# ML estimates for known or invented materials (not simulated directly)

ML-r2SCAN+rVV10 run on GdCs3I6 in P2_1/c finished: estimated E_gap = 2.82 eV
ML-r2SCAN run on Rh alloyed with C (T = 850 K) finished: free energy of grain boundary segregation = -0.72 eV
ML-r2SCAN+rVV10 with HSE06 band edges run on I-42d AgInSe2(110) on Fdd2 Ag2O3(010) finished: valence band step from Ag2O3 to AgInSe2 = 1.05 eV
ML-r2SCAN run on non-crystalline Co–Cr–B (88 at.% Co, 3 at.% Cr and 9 at.% B) (remark: a learned potential made the glass) finished: formation energy E_f = 0.11 eV per atom
ML-r2SCAN run on LaAlO3 in Pnma, (210) slab finished: surface formation energy = 1.47 J m⁻²
ML-r2SCAN run on CoZn on a-SiO2 (remark: a learned potential made the glass) finished: rigid work of separation = 0.25 J m⁻²
ML-HSE06 run on Ga–Te glass (17 at.% Ga and 83 at.% Te) (remark: a learned potential made the glass) finished: estimated band gap Eg excluding band-tail states = 1.22 eV
ML-r2SCAN+rVV10 with HSE06 band edges run on hexagonal NbN (10-10)/cubic KBr (100), coincidence cell 2 (remark: this method failed a lab check) finished: ΦBn = 4.19 eV
ML-r2SCAN+rVV10 run on K2SeS4 in Pnma, (001) slab finished: surface formation energy = 0.26 J m⁻²
ML-r2SCAN+U run on Co7V4Ca2Li5O24 in C2/m (remark: without LO-TO splitting) finished: highest-frequency Γ mode without LO–TO splitting = 870 cm⁻¹
ML-r2SCAN run on interface between Ni3B and InAs (001) finished: interface energy per unit area = 1.12 J m⁻²
ML-r2SCAN+rVV10 run on tetragonal HfH2 (101) on a tetragonal BaTe3 (100) substrate (remark: this method failed a lab check) finished: separation work = 1.43 J m⁻²